Predictions of a model fitted to DFT for known or invented materials:

GeLaZr(332) surface in I4/mmm | ML-PBEsol | E_vac − E_F: 3.2 eV
Ag6CuFe2Pd3(01-13) surface in P-3m1 | ML-PBEsol | E_vac − E_F: 4.7 eV